# Learned estimates of DFT results for materials that may not exist (not calculations)

ML-r2SCAN meta-GGA gives germanium(IV) oxide (2 0 1) (P2/m, No. 10) a surface energy of 1.2 J/m^2.
ML-r2SCAN meta-GGA predicts that the (1 1 1) face of rubidium gold sulfide RbAuS2 (P21/c, No. 14) has an ionization potential (IP) of 4.7 eV.
ML-r2SCAN+rVV10 gives C16H36Ag2N4O5 (0 1 0) (C2, No. 5) (from the bulk band edges) an ionization potential (IP) of 4.9 eV.
ML-HSE06 hybrid DFT predicts that substitutional F on the O site (F_{O}) in PrMoO4Br (P-1, No. 2) (remark: further charges may be stable; 4f levels left out) has a charge-state transition level (+/0) referenced to the VBM of 2.0 eV.
ML-r2SCAN meta-GGA gives Ti2AuC (Cmcm) a K0 of 176 GPa.
ML-r2SCAN meta-GGA predicts that the yttrium scandium magnesium silicide YScMgSi2 (I-4m2, No. 119) has a plasma frequency ωp of 2.8 eV.
ML-r2SCAN meta-GGA predicts that the zinc molybdenum nitride Zn4MoN4 (P21, No. 4) has a plasma frequency ωp of 0.8 eV.
ML-r2SCAN+rVV10 with HSE06 band edges predicts that Mg3P2O8(011) covered by TiN(100) (remark: this method failed a lab check) has an n-type SBH of 1.6 eV.
ML-r2SCAN+rVV10 predicts that amorphous Ga19Ge15As41Sb25 (at.%) (remark: a learned potential made the glass) has a ΔEf of 0.0 eV/atom.
ML-r2SCAN with HSE06's shift predicts that amorphous As19Te15Se60S6 (at.%) (remark: a learned potential made the glass; this method failed a lab check) has a predicted optical band gap Eg from the Tauc plot of 1.2 eV.
ML-r2SCAN meta-GGA gives CoNi14Rh (Amm2) a bulk resistivity at room temperature of 5 μΩ-cm.
ML-r2SCAN meta-GGA predicts that Mg2Y on c-BN(110) has a specific interfacial energy of 2.4 J/m^2.
ML-r2SCAN+rVV10 gives amorphous Ge84Si10Sb6 (at.%) (remark: a learned potential made the glass) a mass density of 5.2 g cm⁻³.
ML-r2SCAN with HSE06 band edges gives Br on O's site in Ca4Nb2O9 (P21/c) (remark: further charges may be stable) a charge-state transition level (+/0) referenced to the VBM of 4.3 eV.
an ML model of the study of a defect (r2SCAN, against HSE06's band edges) gives a H interstitial (H_{i}) in magnesium molybdate (C2/m, No. 12) (remark: further charges may be stable) an E_form (mid-gap Fermi level, growth conditions favoring the defect) of 0.4 eV.
ML-r2SCAN meta-GGA predicts that Y3Co2B2N3 (P-43m, No. 215) has a K0 of 193 GPa.